Output of a DFT surrogate:

| Formula | Symmetry | System | Theory | Remark | Result |
|---|---|---|---|---|---|
| Sr-terminated SrZrO₃(101) covered by Tl(0001) | - | - | ML-r2SCAN+rVV10 with HSE06 band edges | - | electron barrier 2.1 eV |
| amorphous SiO₂/HfO₂ with a dipole layer of Ag oxide (3.6×10¹⁴ cations/cm²) | - | - | ML-r2SCAN | a learned potential made the glass; this method failed a lab check; the HfO2 is largely crystalline | threshold shift -0.95 V |
| P4/mmm MnPt(001) on Pnma IrSi(101) | - | - | ML-r2SCAN+rVV10 | this method failed a lab check | work of separation 3.9 J/m² |
| WSc₆O₁₂ | No. 148 | F incorporated on the O sublattice (F_O), under the most favorable growth conditions for the defect | ML-r2SCAN with HSE06 band edges | further charges may be stable | formation energy with Fermi level in mid gap -0.7 eV |
| Si₂₄.₄Al₉.₃La₂.₂O₆₀.₃N₃.₈ glass | - | - | ML-r2SCAN | a learned potential made the glass | formation energy -2.9 eV/atom |
| junction between GaAsP (37.5% P) and InGaP (6.25% In), pseudomorphic on In₀.₁₂₅Ga₀.₈₇₅As(110) | - | - | ML-HSE06 with spin–orbit coupling | this method failed a lab check | hole barrier from the first layer into the second 0.2 eV |
| amorphous Si74Ta26 oxynitride with 8% N | - | - | ML-r2SCAN | a learned potential made the glass | estimated gap with tail states 3.1 eV |
| C₆H₁₀N₂Na₂O₁₀S₂Zn | No. 14 | - | ML-r2SCAN+rVV10 | - | energy of formation -0.9 eV/atom |
| Mg₅TeSe₂S₂ | No. 119 | - | ML-r2SCAN+rVV10 | - | energy of formation -1.4 eV/atom |
| amorphous Fe73Mo15Al12 | - | - | ML-r2SCAN | a learned potential made the glass | density 7.6 g/cm³ |
| a-ZrO₂–Ba₃Ti interface, with 4.5 O/nm² at the interface | - | - | ML-r2SCAN | a learned potential made the glass; this method failed a lab check | effective work function 3.4 eV |
| CaRbH₂F | No. 123 | - | ML-r2SCAN | - | static permittivity 9 |
| OsRb₂I₆ | No. 139 | - | ML-r2SCAN+rVV10 | - | hole mass 1.3 m_e |
| Pb₂Sn₅Ba₈ | No. 162 | - | ML-evGW0 | - | estimated band gap 0.5 eV |
| Ba₂B₄Se₁₃ | No. 14 | B interstitial (Bᵢ), under the most favorable growth conditions for the defect | ML-r2SCAN+rVV10 with HSE06 band edges | further charges may be stable | formation energy with Fermi level in mid gap 2.0 eV |
| TiNbPdCu | P4mm | - | ML-r2SCAN | - | plasma frequency 4.3 eV |